Estimates, from a fitted model

For each compound: ML-estimated Debye temperature [kelvins]; ML-estimated enthalpy of formation ΔH_f [eV/atom]; ML-estimated volume per atom [Å³]; ML-estimated modulus of rigidity [GPa]
SrSi₂Rh₂ 353, -0.93, 17.61, 70
MgLaAsO 362, -2.29, 20.0, 46.2
NdBiSSeO 217, -1.80, 22.8, 31.5
CeCr₂ 232, 0.06, 18.06, 26.7
Ag₀.₀₃NbS₁.₈Se₀.₂ 290, -1.17, 19.57, 35.4
CsBaSb 118, -0.93, 46.2, 7.7
Ba₂Mn₂CuAs₂O₂ 259, -1.52, 19.13, 40.6
Ni₀.₂₁₂₅Cr₀.₆₃₇₅Ti₂S₄ 429, -1.39, 16.97, 51
Ti₄CoCu₃O₁₂ 555, -2.37, 10.15, 81
Nb₄SiRu (space group P4/mcc) 420, -0.42, 16.34, 105
NbAlFe₂ 578, -0.35, 12.96, 139
SnTe₃.₇₄Ir₂S₀.₂₆ (space group P3̄m1) 181, -0.30, 24.7, 29.0
BaNi2B9 702, -0.32, 9.62, 126
Sr0.1La0.9Ru4P12 570, -0.68, 15.41, 103
Hf3Ni4Ca4 236, -0.23, 22.0, 26.0
Dy₂GaGe₂ 273, -0.80, 21.0, 42.1